1. LaPt₃Si (I4mm), La–Pt exchange defect, charge: 0: ML-DFT-r2SCAN antisite pair formation energy (nearby sites) 4.9 eV
2. BaTaO2N (I4/mcm), (111) surface: ML-DFT-r2SCAN E_vac − E_VBM 4.5 eV
3. BiVO₄ (P2₁/c), (110) facet: ML-DFT-r2SCAN E_vac − E_VBM 7.5 eV
4. R-3m SrCeN2(10-14) on P4mm BaTiO3(110): ML-r2SCAN+rVV10 with HSE06 band edges valence-band edge of the film above that of the substrate 2.5 eV